Rough figures, taken from calculations and perturbed at random

Formula  Symmetry  Case  Functional  Remark  Result
zinc-blende GaSb  F-43m  H interstitial adjacent to the Ga monovacancy  approximate HSE06  -  binding energy of the neutral pair 2.15 eV
polar orthorhombic HfO2  -  complex of Al at a Hf site and Ta in place of one Hf atom  approximate HSE06  some electrons of Al_Hf–Ta_Hf(-3) may be the host's own  energy of the -2/-3 transition above the valence band top 5.18 eV
alpha-Al2O3  R-3c  one Y atom in place of a host Al atom next to a single F atom replacing O  approximate HSE06  -  pair binding energy at total charge +1 -0.27 eV
ZB InP  -  nearest-neighbor pair of a P vacancy and a Se_P substitution  approximate HSE06  -  fixed-charge binding energy (q = +2) -0.15 eV
HfZrO4  Pc  lanthanum replacing a zirconium atom, an ordered alloy  approximate HSE06  the host may rearrange around La_Zr(+1)  +1/0 level relative to the VBM 0.34 eV
SrTiO3  I4/mcm  N interstitial, q = +3, tetragonal  approximate HSE06  -  migration barrier (within the (0 0 1) plane) 0.41 eV
4H-SiC  -  missing Si atom paired with a V_Si vacancy  approximate HSE06  v_Si–v_Si(0) can rearrange into a lower defect; v_Si–v_Si(-1) can rearrange into a lower defect; the host may rearrange around v_Si–v_Si(-1)  location of ε(0/-1) above the valence band edge 1.11 eV
hafnon, HfSiO4  -  one F atom in place of a host O atom directly beside a single Si atom replacing Hf  approximate HSE06  -  0/-1 level relative to the VBM 5.08 eV
β-Ga2O3  -  Al in place of one Ga atom beside Al in place of one Ga atom  approximate HSE06  -  pair binding energy for a Fermi level at the conduction band's bottom -0.11 eV
MgO  Fm-3m  Li on the Mg site next to a V_Mg vacancy  approximate HSE06  -  pair binding energy (Li_Mg(-1) + v_Mg(-2) → Li_Mg–v_Mg(-3)) -0.42 eV
GaP  F-43m  Zn interstitial in the 0 charge state, zinc-blende  approximate r2SCAN  -  migration barrier (in all three dimensions) 1.04 eV
cubic diamond (C)  -  substitutional N on the C sublattice paired with a vacant C site  approximate HSE06  -  (+1/0) level measured from the valence band maximum 0.75 eV
rutile titanium dioxide  #136  interstitial vanadium diffusion, q = +5  approximate r²SCAN  In r2SCAN a form with the displaced host atom further from the guest, or the host further rearranged, lies up to 0.3 eV below the lowest compact form  migration energy (E_m) parallel to [0 0 1] 0.18 eV
BeO  P63mc  B migration by the interstitial mechanism, wurtzite, charge +3  approximate r2SCAN  r2SCAN's barrier changed by +0.32 eV from the smaller supercell to the larger, so it may not be converged in the cell's size  energy barrier for diffusion (excluding formation) (in all three dimensions) 1.61 eV
diamond cubic Si  Fd-3m  nearest-neighbour configuration of a single Co interstitial and one Ge atom in place of a host Si atom  approximate HSE06  -  Fermi-level-dependent binding energy at the valence band's top -0.08 eV
Cu2O  Pn-3m  nearest-neighbour configuration of an extra H atom between lattice sites and the Zn_Cu substitutional defect  approximate HSE06  -  binding energy with the Fermi level at mid-gap 0.73 eV